# ML estimates (not first-principles results)

When Ni(111) on Sc2Si2O7(111) is calculated with ML-r2SCAN+rVV10 with HSE06 band edges, the barrier height ΦBn is 2.29 eV.
We ran ML-r2SCAN+rVV10 with HSE06 band edges on CuZn(110) on LiF(001) (rock salt structure) and found that its barrier height ΦBn is 6.29 eV.
When Sn(100) on NaF(001) is calculated with ML-r2SCAN+rVV10 with HSE06 band edges, the barrier height ΦBn is 4.16 eV.
We ran ML-r2SCAN+rVV10 with HSE06 band edges on V(110) on AlF3(10−10) and found that its barrier height ΦBn is 3.51 eV.
We ran ML-r2SCAN+rVV10 with HSE06 band edges on Ru(0001) on rutile-structured SiO2(110) and found that its barrier height ΦBn is 3.80 eV.
When CoAl(110) on Ti-ended CaTiO3(010) is calculated with ML-r2SCAN+rVV10 with HSE06 band edges, the barrier height ΦBn is 0.40 eV.
When W(110) on Zr-ended CaZrO3(010) is calculated with ML-r2SCAN+rVV10 with HSE06 band edges, the barrier height ΦBn is 1.89 eV.
When Os(0001) on BeO(10−10) (wurtzite structure) is calculated with ML-r2SCAN+rVV10 with HSE06 band edges, the barrier height ΦBn is 5.64 eV.
We ran ML-r2SCAN+rVV10 with HSE06 band edges on Ru(0001) on BAs(110) and found that its barrier height ΦBn is 1.46 eV.
We ran ML-r2SCAN+rVV10 with HSE06 band edges on Pb(001) on LaInO3(010) (orthorhombic perovskite structure) and found that its barrier height ΦBn is 1.59 eV.
When Cu(001) on NaF(110) is calculated with ML-r2SCAN+rVV10 with HSE06 band edges, the barrier height ΦBn is 3.41 eV.
We ran ML-r2SCAN+rVV10 with HSE06 band edges on Cu(111) on LiTaO3(10−10) and found that its barrier height ΦBn is 1.46 eV.